Approximate values from a learned model:

- Ag2 Ru1 Si2 [C2/m]: ML-r2SCAN interband ε2 (5 eV) 9.4
- Dy5 Ru1 Zn4 [P4/mmm]: ML-r2SCAN interband ε2 (5 eV) 6.60
- Ag9 Al1 Mn1 Zn1 [Pmm2]: ML-r2SCAN interband ε2 (5 eV) 4.22
- Au4 Ba1 Rh6 [P-6m2]: ML-r2SCAN interband ε2 (5 eV) 5.61
- B1 Si3 Y5 [P63/mcm]: ML-r2SCAN interband ε2 (5 eV) 8.7
- N1 Ru3 [R-3c]: ML-r2SCAN interband ε2 (5 eV) 8.28
- Ge1 In2 Mo8 [Immm]: ML-r2SCAN interband ε2 (5 eV) 12.6
- Bi2 Mg1 Rh1 [P63/m]: ML-r2SCAN interband ε2 (5 eV) 8.16
- In2 Ir4 Y1 [P42/mnm]: ML-r2SCAN interband ε2 (5 eV) 7.60
- CaRhSi3 [I4mm]: ML-r2SCAN interband ε2 (5 eV) 8.19
- Cu1 In1 Zn1 [P-43m]: ML-r2SCAN interband ε2 (5 eV) 3.32
- Bi1 Ga2 La1 [R3]: ML-r2SCAN interband ε2 (5 eV) 7.22
- Zr12Ta2Zn6N3 [I4/mcm]: ML-r2SCAN interband ε2 (5 eV) 8.02
- Ir1 Nb1 Pt1 [Pnma]: ML-r2SCAN interband ε2 (5 eV) 12.8
- Ge1 Nb3 Ni1 Sr1 U1 [P4/nmm]: ML-r2SCAN interband ε2 (5 eV) 8.8
- Co1 Ru2 Y3 [P4/mmm]: ML-r2SCAN interband ε2 (5 eV) 9.1
- Bi2 Ca1 Hf1 [R-3m]: ML-r²SCAN+rVV10 interband ε2 (5 eV) 9.6
- Ag4 Ba3 La4 [Immm]: ML-r2SCAN interband ε2 (5 eV) 3.81
- Y2GaAsC [P-3m1]: ML-r2SCAN interband ε2 (5 eV) 8.6
- Ag3 Au2 Bi2 [C2/m]: ML-r2SCAN interband ε2 (5 eV) 5.06
- YRh3Pt2 [P6/mmm]: ML-r2SCAN interband ε2 (5 eV) 6.37
- H1 Zr2 [Pnnm]: ML-r2SCAN interband ε2 (5 eV) 6.94
- La2AgZn3 [Pmm2]: ML-r2SCAN interband ε2 (5 eV) 6.91
- Cu2NiSi [P-3m1]: ML-r2SCAN interband ε2 (5 eV) 8.26